Predictions of a model fitted to DFT for materials that may not exist (not simulated directly):

- Sc2FeRh9 [No. 123]: ML-DFT (r2SCAN) intraband plasma frequency 4.4 eV
- MgAs3Al12 [No. 187]: ML-DFT (r2SCAN) intraband plasma frequency 7.3 eV
- SrLa2Y3Zn2 [No. 1]: ML-DFT (r2SCAN) intraband plasma frequency 1.6 eV
- Ni5Pd2 [No. 14]: ML-DFT (r2SCAN) intraband plasma frequency 5.2 eV
- Zr3Ti6Au2F [P42/mmc]: ML-DFT (r2SCAN) intraband plasma frequency 2.2 eV
- Mg2Sc2InPdRh5 [P4mm]: ML-DFT (r2SCAN) intraband plasma frequency 4.2 eV
- BaIrIn6 [No. 3]: ML-DFT (r2SCAN) intraband plasma frequency 3.6 eV
- La5Re4Ag5Au6 [P-4]: ML-DFT (r2SCAN) intraband plasma frequency 2.0 eV
- Mg4Zn3 [No. 191]: ML-DFT (r2SCAN) intraband plasma frequency 6.8 eV
- Nb2PdSe6 [P21/c]: ML-r2SCAN+rVV10 intraband plasma frequency 1.4 eV
- V4Zn4Fe4CuIr3 [No. 216]: ML-DFT (r2SCAN) intraband plasma frequency 2.2 eV
- Pt2Os3Si4 [R-3m]: ML-DFT (r2SCAN) intraband plasma frequency 5.6 eV
- Ca2YIn [No. 99]: ML-DFT (r2SCAN) intraband plasma frequency 2.5 eV
- La5YIn3 [No. 193]: ML-DFT (r2SCAN) intraband plasma frequency 2.1 eV
- ScFePtO6 [P-31c]: ML-r2SCAN+U intraband plasma frequency 1.1 eV
- Ti6PdAs2 [No. 189]: ML-DFT (r2SCAN) intraband plasma frequency 2.7 eV
- RuIr2Zn9 [No. 194]: ML-DFT (r2SCAN) intraband plasma frequency 4.1 eV
- Sc2MgBi [P4/mmm]: ML-DFT (r2SCAN) intraband plasma frequency 3.2 eV
- CaMo2In9 [No. 191]: ML-DFT (r2SCAN) intraband plasma frequency 2.9 eV
- Zr4MoPd3 [No. 123]: ML-DFT (r2SCAN) intraband plasma frequency 4.3 eV
- Fr4Mn3Tl4Ni [Cm]: ML-DFT (r2SCAN) intraband plasma frequency 1.5 eV
- Zr2CuAl5 [No. 55]: ML-DFT (r2SCAN) intraband plasma frequency 4.9 eV
- Ta2CoNi6 [No. 225]: ML-DFT (r2SCAN) intraband plasma frequency 2.8 eV
- ZrTeSe [No. 156]: ML-r2SCAN+rVV10 intraband plasma frequency 0.6 eV
- Sc3Ni4Ir2Pt [No. 44]: ML-DFT (r2SCAN) intraband plasma frequency 3.1 eV
- Mg2ZrSn [No. 194]: ML-r2SCAN, from the Fermi surface direction-averaged plasma frequency 3.2 eV
- Ca3Mn2Zn9 [Immm]: ML-DFT (r2SCAN) intraband plasma frequency 3.2 eV
- Zr4MnAlVMo6C11 [No. 164]: ML-DFT (r2SCAN) intraband plasma frequency 2.5 eV
- Tm4Ta3Ti4Ge8Mo [No. 99]: ML-DFT (r2SCAN) intraband plasma frequency 2.7 eV
- Ca3Ga2Ge3 [No. 63]: ML-DFT (r2SCAN) intraband plasma frequency 2.4 eV
- Sr10Hg6F [I-42m]: ML-DFT (r2SCAN) intraband plasma frequency 1.8 eV
- La2SnBi4 [I4/mmm]: ML-r2SCAN+rVV10 intraband plasma frequency 5.4 eV